Learned estimates of DFT results (not calculations):

[ML-r²SCAN] Co10Sn2Ge3 [Fmmm]: estimated bandgap = 0.00 eV